Estimated by a model fitted to DFT

{"formula": "quartz-type GeO2", "case": "Li–Ti complex (Li_Ge–Ti_Ge)", "xc": "surrogate HSE", "E_bind (energy cost of separating the pair) for neutral defects [eV]": 0.95}
{"formula": "4H-SiC", "sg": "P63mc", "case": "P on C's site next to Sn on C's site", "xc": "ML-predicted HSE", "E_bind (energy cost of separating the pair) for P_C^{•} + Sn_C^{•} ⇌ (P_C-Sn_C)^{••} [eV]": -0.42}
{"formula": "anatase TiO2", "case": "Al–Ni complex (Al_Ti–Ni_i)", "xc": "estimated HSE", "E_bind (energy cost of separating the pair) for neutral defects [eV]": 2.96}
{"formula": "diamond cubic Si", "sg": "Fd-3m", "case": "Te on Si's site next to interstitial vanadium (V, which isn't a vacancy)", "xc": "estimated HSE", "E_bind (energy cost of separating the pair) for neutral defects [eV]": 0.98}
{"formula": "monoclinic HfO2", "sg": "P21/c", "case": "interstitial Hf next to interstitial O", "xc": "ML-HSE", "E_bind (energy cost of separating the pair) for EF at the CBM [eV]": 0.03}
{"formula": "wurtzite GaN", "case": "As–Y complex (As_N–Y_Ga)", "xc": "ML-HSE", "E_bind (energy cost of separating the pair) for neutral defects [eV]": -0.37}
{"formula": "α-Al2O3", "sg": "R-3c", "case": "Zr on Al's site next to interstitial Fe", "xc": "ML-estimated HSE", "E_bind (energy cost of separating the pair) for Zr_Al^{×} + Fe_i^{×} ⇌ (Zr_Al-Fe_i)^{×} [eV]": 1.01}
{"formula": "MgO", "sg": "Fm-3m", "case": "interstitial Be next to interstitial N", "xc": "estimated HSE", "E_bind (energy cost of separating the pair) for EF at the CBM [eV]": 1.03}
{"formula": "wurtzite AlN", "sg": "P63mc", "case": "Sn on Al's site next to Zr on Al's site", "xc": "ML-HSE", "E_bind (energy cost of separating the pair) for Sn_Al′ + Zr_Al^{•} ⇌ (Sn_Al-Zr_Al)^{×} [eV]": 1.19}
{"formula": "bixbyite In2O3", "sg": "Ia-3", "case": "C–Fe complex (C_In–Fe_i)", "xc": "ML-predicted HSE", "E_bind (energy cost of separating the pair) for C_In^{•} + Fe_i^{••} ⇌ (C_In-Fe_i)^{•••} [eV]": 0.93}
{"formula": "beta-Ga2O3", "sg": "C2/m", "case": "N–P complex (N_O–P_Ga)", "xc": "surrogate HSE", "E_bind (energy cost of separating the pair) for N_O′ + P_Ga^{••} ⇌ (N_O-P_Ga)^{•} [eV]": 1.59}
{"formula": "beta-Si3N4", "case": "Ge–Li complex (Ge_Si–Li_i)", "xc": "ML-estimated HSE", "E_bind (energy cost of separating the pair) for Ge_Si^{×} + Li_i^{•} ⇌ (Ge_Si-Li_i)^{•} [eV]": 0.09}